Estimates, from a fitted model

# ML-estimated low-frequency dielectric constant
CaBeH4O4, 7.7
Zn2Se3O8, 11
GeO, 14
ReO₁.₉₅F₀.₀₅, 23
AgBiMoSO₈ [I4₁/a, no. 88], 21
Sr₂MgTi₂B₂O₁₀, 29
Ho₂Os₂O₇, 16
PrSbO4, 15